Q: What does ML-r²SCAN give for CaMgAu2Zn (I-4m2, #119)?
A: The Im ε_inter at ħω = 0.5 eV is 71.